Compound & Symmetry & System & Method & E$_{f}$ [eV] \\
\hline
Ni2ZrAl & Fm-3m & neutral Ni vacancy, Ni-rich & ML-r²SCAN & 0.70 \\
tetragonal O$_{32}$PdTi$_{15}$ & #115 & neutral V$_{O}$, in the oxygen-rich limit & ML-r²SCAN & 1.18 \\
cubic Sn$_{2}$Ta & #227 & neutral V$_{Sn}$, in the tin-rich limit & ML-r²SCAN & 1.32 \\
GaP & P63mc & neutral P vacancy, P-rich & ML-r²SCAN & 4.08 \\
monoclinic F$_{6}$GaNa & #12 & neutral V$_{Ga}$, in the gallium-rich limit & ML-r2SCAN+U & 12.42 \\
Sr3GaN3 & P63/m & neutral Sr vacancy, Sr-rich & ML-r²SCAN & 5.28 \\
orthorhombic CoFe$_{7}$ & #71 & neutral V$_{Co}$, in the cobalt-rich limit & ML-r²SCAN & 2.52 \\
monoclinic FeO$_{7}$P$_{2}$Sr & #5 & neutral V$_{O}$, in the oxygen-rich limit & ML-r2SCAN+U & 4.69 \\
monoclinic Ag$_{2}$BaGeS$_{4}$ & #4 & neutral V$_{S}$, in the sulfur-rich limit & ML-r²SCAN & 1.67 \\
MgZn7O8 & Cm & neutral Mg vacancy, Mg-rich & ML-r²SCAN & 8.68 \\
monoclinic Ca$_{2}$GePt$_{6}$ & #12 & neutral V$_{Ge}$, in the germanium-rich limit & ML-r²SCAN & 2.46 \\
trigonal Ag$_{4}$Al$_{2}$Ga & #156 & neutral V$_{Ag}$, in the silver-rich limit & ML-r²SCAN & 0.20 \\
tetragonal LiO$_{6}$Ta$_{6}$ & #123 & neutral V$_{O}$, in the oxygen-rich limit & ML-r2SCAN+U & 5.29 \\
YMgTe2 & Amm2 & neutral Te vacancy, Te-rich & ML-r2SCAN+rVV10 & 3.63 \\
monoclinic ordered FeGe$_{0.5}$Si$_{0.5}$ & #11 & neutral V$_{Fe}$, in the iron-rich limit & ML-r²SCAN & 0.94 \\
orthorhombic B$_{3}$CN$_{2}$Rb & #63 & neutral V$_{N}$, in the nitrogen-rich limit & ML-r²SCAN & 6.95 \\